{"compound": "DyZn₂Zr₉", "space_group": "R3̄m, rhombohedral", "system": "(011̄5) face", "method": "ML-r2SCAN meta-GGA", "work function [eV]": 3.56}